Surrogate-model predictions for real and hypothetical materials.

ML-r2SCAN+rVV10 run on C8H13Br2NO4 (space group P2_1, monoclinic) finished: distance to the next valence band = 0.001 eV
ML-r2SCAN+rVV10 run on K3BrF2 (space group Immm) finished: distance to the next valence band = 0.014 eV
ML-r2SCAN+rVV10 run on NaSbSe6 (space group P2_1/c, monoclinic) finished: distance to the next valence band = 0.014 eV
ML-r2SCAN+rVV10 run on CaGeSe3 (space group P2_1/c, monoclinic) finished: distance to the next valence band = 0.004 eV